Estimated by a model fitted to DFT

1. C [Fd-3m], Bi migration by the vacancy mechanism, diamond-cubic, on C's site, paired with a vacancy of C, charge +1: surrogate r²SCAN migration barrier 11.41 eV
2. rhombohedral LaAlO3, Sb_i migration, singly negative: estimated HSE06 migration barrier 0.87 eV